monoclinic Na3AsO3Se (No. 11) / ML-HSE06 / estimated E_gap 3.94 eV
rhombohedral HfSb (No. 166) / ML-r²SCAN+rVV10 / incompressibility 98 GPa
amorphous Fe88Al12 oxynitride with 22% N / ML-r²SCAN with HSE06's shift (remark: a learned potential made the glass; this method failed a lab check) / estimated Tauc band gap 3.38 eV
a-HfO2 with a crystalline VTc overlayer, with 2 O/nm² at the interface / ML-r2SCAN (remark: a learned potential made the glass; this method failed a lab check) / Φm,eff 4.10 eV
tetragonal MnPd3Al12 (No. 123), (111) face / ML-r2SCAN / vacuum work function 4.30 eV
Al0.125Ga0.875Sb/AlAs on InP(001) / ML-HSE06 + SOC (remark: this method failed a lab check) / VBM of Al0.125Ga0.875Sb relative to AlAs 1.26 eV
In0.1875Al0.0625Ga0.75As/Cd0.375Zn0.625Se, (110) orientation, at the in-plane lattice constant of InP / ML-HSE06 + SOC (remark: this method failed a lab check) / VBM of In0.1875Al0.0625Ga0.75As relative to Zn0.625Cd0.375Se 0.94 eV
RbCu2VS4 (Ama2) / ML-r2SCAN / r2SCAN-BTE orientationally averaged lattice thermal conductivity at 300 K in the isotopically pure limit 0.79 W/(m K)
triclinic Ag2Te3O8 (No. 2), H_{i} defect / ML-r²SCAN with HSE06 band edges (remark: further charges may be stable) / (1+/0) defect level above the top of the valence band 2.17 eV
orthorhombic BeNb6Tl2O17 (No. 46) / ML-r2SCAN / hole eff. mass 5.1 m_e
orthorhombic BaCuScTe2Se (No. 63) / ML-r²SCAN+rVV10 / CBM effective mass 0.54 m_e
TaN on AlGaSb2(110) / ML-r2SCAN / interfacial energy σ -0.41 J m-2
tetragonal SrPaO3 (No. 140), neutral V_{O} defect, at the O-rich extreme / ML-r2SCAN / defect formation enthalpy ΔHf 6.72 eV
amorphous 93SiO2-7WO3 (mol%) / ML-r²SCAN+rVV10 (remark: a learned potential made the glass) / elastic modulus (E) 64 GPa
amorphous 58.2GeO2-27Bi2O3-14.9Ta2O5 (mol%) / ML-r²SCAN with HSE06's shift (remark: a learned potential made the glass; this method failed a lab check) / estimated Tauc band gap 4.20 eV
rhombohedral Bi (No. 166), dilute limit of Rh doping / ML-r²SCAN+rVV10 / enthalpy of solution from the pure element 1.18 eV
AlAs/In0.125Al0.875P0.6875Sb0.3125 on GaAs(001) / ML-HSE06 + SOC (remark: this method failed a lab check) / VBM of AlAs relative to In0.125Al0.875P0.6875Sb0.3125 -0.51 eV
amorphous Si82Ba15Y3 oxide / ML-r²SCAN+rVV10 (remark: a learned potential made the glass) / energy of formation from the elements -3.07 eV per atom
a-C46H35Si8O11 (1.950 g/cm3) / ML-r²SCAN+rVV10 (remark: a learned potential made the glass) / energy of formation from the elements -0.31 eV per atom
a-As16Si8Sb6Te58Se12 / ML-HSE06 (remark: a learned potential made the glass) / estimated band gap (tail states excluded) 1.46 eV
amorphous 41.5Ta2O5-28Al2O3-30.5TiO2 (mol%) / ML-r²SCAN with HSE06's shift (remark: a learned potential made the glass; this method failed a lab check) / estimated Tauc band gap 4.44 eV
monoclinic Ca2FeAl3O8 (No. 4) / ML-r²SCAN+U (remark: without LO-TO splitting) / highest optical phonon frequency at Γ 888 cm⁻¹
monoclinic Cu2(AsO4)F (No. 15), interstitial fluorine diffusion, ion charge: -1, path: the easiest / ML-r²SCAN on a learned potential's paths / migration barrier 0.24 eV
amorphous 79.6WO3-15.7MgO-4.7P2O5 (mol%) / ML-r²SCAN with HSE06's shift (remark: a learned potential made the glass; this method failed a lab check) / estimated Tauc band gap 4.16 eV
orthorhombic Y3Ta3NbN9 (No. 26) / ML-r2SCAN / intrinsic resistivity at 300 K 112 μΩ-cm
Na4Li2Cr3O12 (Cccm) / ML-r2SCAN / CBM effective mass 10.8 m_e
rhombohedral Bi3O (No. 167), neutral V_{Bi} defect, at the Bi-rich extreme / ML-r2SCAN / defect formation enthalpy ΔHf 0.18 eV
amorphous 71.3Al2O3-13.9P2O5-14.8WO3 (mol%) / ML-r²SCAN with HSE06's shift (remark: a learned potential made the glass; this method failed a lab check) / estimated Tauc band gap 4.66 eV
monoclinic ScTaO4 (No. 14), V_{Ta} defect, under the most favorable growth conditions for the defect / ML-r²SCAN with HSE06 band edges (remark: further charges may be stable) / defect formation energy at mid-gap 5.57 eV
PbCO3 (Pnma), interstitial H, in the growth that favours it most / ML-r²SCAN with HSE06 band edges (remark: further charges may be stable) / defect formation energy at mid-gap 0.86 eV
amorphous Zr59La41 oxynitride with 24% N / ML-r²SCAN with HSE06's shift (remark: a learned potential made the glass; this method failed a lab check) / estimated Tauc band gap 3.49 eV
rhombohedral MnHf(SO4)3 (No. 161), (11-20) face / ML-r²SCAN+U+rVV10 / surface energy 0.82 J m-2